ML estimates for known or invented materials

We ran ML-r2SCAN shifted to the HSE06 gap on ZnCSOF in Cmcm and found that its refractive index n_c at 589 nm is 1.86.
When Pa2N3F in P1 is calculated with ML-r2SCAN shifted to the HSE06 gap, the refractive index n_c at 589 nm is 2.77.
When Na2PuF6 in Immm is calculated with ML-r2SCAN shifted to the HSE06 gap, the refractive index n_c at 589 nm is 1.51.
We ran ML-r2SCAN+rVV10 shifted to the HSE06 gap on Cs2PbCl4 in I4/mmm and found that its refractive index n_c at 589 nm is 1.79.
We ran ML-r2SCAN+rVV10 shifted to the HSE06 gap on KGeBi in P-3 and found that its refractive index n_c at 589 nm is 3.41.
When Na3HfF7 in I41/acd is calculated with ML-r2SCAN shifted to the HSE06 gap, the refractive index n_c at 589 nm is 1.42.
When ordered WTe0.5Se1.5 in P-6m2 is calculated with ML-r2SCAN+rVV10 shifted to the HSE06 gap, the refractive index n_c at 589 nm is 3.46.
When RbLaBSeO3 in R-3m is calculated with ML-r2SCAN shifted to the HSE06 gap, the refractive index n_c at 589 nm is 1.93.
We ran ML-r2SCAN shifted to the HSE06 gap+SOC on K2Li2TiO4 in P21/c and found that its refractive index n_c at 589 nm is 1.73.
When Ba2SnNpO6 in R-3 is calculated with ML-r2SCAN+U shifted to the HSE06 gap, the refractive index n_c at 589 nm is 2.03.
When PbVO3Br in Pnma is calculated with ML-r2SCAN+rVV10 shifted to the HSE06 gap, the refractive index n_c at 589 nm is 2.46.
When Ba2Fe2AlF11 in P32 is calculated with ML-r2SCAN+U shifted to the HSE06 gap, the refractive index n_c at 589 nm is 1.53.